## a-La–Si–O–N (21.9 at.% La, 16.5 at.% Si, 53 at.% O and 8.6 at.% N)
an ML model of a learned potential results
mass density (ρ): 5.0 g/cm³

## single-layer α-In2Se3 (octahedral In down)/Pd(100)
ML-r2SCAN+rVV10 with HSE06 band edges results
remark: this method failed a lab check
φ_Bn: -0.2 eV

## TlFe(SbO3)2 [R-3], (01-12) slab
an ML model of the study of adsorption in HSE06+D4 (starting from r2SCAN's structures) results
ΔE_ads of H (HSE06-D4): -0.6 eV

## lutetium bismuth chloride (LuBiCl6) [Amm2]
ML-DFT (r2SCAN) results
formation energy: -1.9 eV/atom

## a-Al–Si–Y–O (31.2 at.% Al, 4.7 at.% Si, 3.1 at.% Y and 60.9 at.% O)
ML-DFT (r2SCAN) results
remark: a learned potential made the glass
estimated bandgap with tail states: 4.3 eV

## interface of β-Al1.25In0.5Ga0.25O3 with β-Al1.25In0.25Ga0.5O3, coherently strained to (−201)-oriented β-Ga2O3
an ML model of a dielectric-dependent hybrid+SOC results
remark: this method failed a lab check
CBO (β-Al1.25In0.25Ga0.5O3 − β-Al1.25In0.5Ga0.25O3): 0.1 eV

## W2SeS3 [Pm], O on S's site, in the growth that favours it most
ML-r2SCAN+rVV10 with HSE06 band edges results
remark: further charges may be stable
defect formation energy at mid-gap: 0.6 eV

## Tl2WO4 [C2], neutral O vacancy, O-rich
ML-r2SCAN+rVV10 results
E_form: 4.6 eV

## Y3GaO6 [Cmc21], (100) surface, from the bulk band edges
ML-DFT (r2SCAN) results
E_vac − E_VBM: 5.0 eV

## C11H9CaN2O2 [P-1]
ML-r2SCAN+rVV10 results
m_h*: 9 m_e

## amorphous Ge48Si30B12Zr10 oxynitride with 16% N
ML-r2SCAN+rVV10 results
remark: a learned potential made the glass
tensile modulus: 67 GPa

## In31WTe16S32 [Cm]
ML-r2SCAN+rVV10 results
electron effective mass: 0.5 m_e

## single-layer PdS2/NbS2
ML-r2SCAN+rVV10 with HSE06 band edges results
remark: this method failed a lab check
φ_Bn: 1.7 eV

## film of NiSi2(111) on Sr3V2O8(0001)
ML-r2SCAN+rVV10 with HSE06 band edges results
remark: this method failed a lab check
φ_Bn: 1.1 eV

## copper indium oxide (CuInO2) [P6_3/mmc], F_O, in the growth that favours it most
ML-r2SCAN with HSE06 band edges results
remark: further charges may be stable
defect formation energy at mid-gap: 1.1 eV

## Ba5Sb2O2 [P-1]
ML-DFT (r2SCAN) results
m_h*: 1.1 m_e

## TaW8Pt intermetallic [P4/nmm]
ML-DFT (r2SCAN) results
plasma energy: 4.5 eV

## Fe [P63/mmc], dilute Sb solute
ML-DFT (r2SCAN) results
enthalpy of solution from the pure element: 0.7 eV

## Sr2US4 [Pbam]
ML-hybrid DFT (HSE06) results
estimated band gap: 2.4 eV

## AgGa2AsO2 [I-4m2], As vacancy, in the growth that favours it most
ML-r2SCAN+rVV10 with HSE06 band edges results
remark: further charges may be stable
defect formation energy at mid-gap: 1.9 eV

## titanium gallium silicide (TiGa3Si2) [Pmmn]
ML-DFT (r2SCAN) results
shear modulus G: 68 GPa

## RaB4O7 [Pmn2_1], (100) slab, from the bulk band edges
ML-DFT (r2SCAN) results
E_vac − E_VBM: 5.7 eV

## VP19CN29H10 [P1]
ML-GW (G0W0@r2SCAN) results
estimated band gap: 3.0 eV

## AuPN2 [I-42d]
ML-r2SCAN+rVV10 results
r2SCAN-BTE orientationally averaged lattice thermal conductivity at 300 K in the isotopically pure limit: 6 W/(m K)